Al0.0625Ga0.9375Sb/In0.9375Al0.0625As0.625P0.375 on InAs(001) was studied in ML-HSE06 with spin–orbit coupling (remark: this method failed a lab check), where its conduction-band offset (In0.9375Al0.0625As0.625P0.375 minus Al0.0625Ga0.9375Sb) equals -0.69 eV. a CuZr gate electrode on a-Al2O3 was studied in ML-DFT-r2SCAN (remark: a learned potential made the glass; this method failed a lab check), where its effective work function (EWF) equals 3.73 eV. Within ML-r²SCAN+rVV10, CuGaS2(110) [I-42d] on a BeAl2O4(010) [Pnma] substrate (remark: this method failed a lab check) is found to have a work of separation of 0.83 J/m^2. Within ML-DFT-HSE06, the RuBaI6(10-11) surface in P-31m, no. 162 (from the bulk band edges) is found to have a valence band maximum below the vacuum level of 6.44 eV. Within ML-r²SCAN+rVV10 with HSE06 band edges, the Pt(111)/ZnO(11−20) (wurtzite structure) interface is found to have a φBn of 0.63 eV. Within ML-DFT-HSE06, hydrogen at an interstitial site (H_i) in V3BiSr2O11 in P-1, no. 2 (remark: further charges may be stable) is found to have a charge-state transition level (+1/0) referenced to the VBM of 2.50 eV. Within an ML model of a learned potential, amorphous Mg0.41Si0.34Al0.25O1.47 is found to have a density ρ of 2.68 g/cm³. Within ML-DFT-r2SCAN, the GaTi3(0001) surface in P6_3/mmc, no. 194 is found to have a specific surface energy of 2.06 J/m^2. SrO(100) [Fm-3m]/Ag3PSe4(010) [Pmn2_1] was studied in ML-r²SCAN+rVV10 with HSE06 band edges, where its valence-band offset (SrO minus Ag3PSe4) equals -0.47 eV. the Ru2SrO8(120) surface in I-4, no. 82 was studied in ML-RPBE, where its hydrogen adsorption energy calculated with the RPBE functional equals -1.15 eV. Within ML-r²SCAN and r²SCAN+rVV10, LaBaAsS in Cc, no. 9 is found to have a total (electronic + ionic) dielectric constant of 21.6. Sr8Sn7TeO24 in P-1 was studied in ML-DFT-r2SCAN, where its estimated bandgap energy equals 1.22 eV.